Estimated by a model fitted to DFT

With estimated r²SCAN, we obtain for Pd$_{\mathrm{i}}$ diffusion in orthorhombic YF$_3$ (yttrium trifluoride) in No. 62 (orthorhombic, 2+ charge state) a migration barrier of 1.77 eV.
With ML-r²SCAN, we obtain for Ag$_{\mathrm{i}}$ diffusion in rhombohedral Al$_2$O$_3$ (aluminium oxide) in No. 167 (corundum, neutral charge state) a migration barrier of 1.37 eV.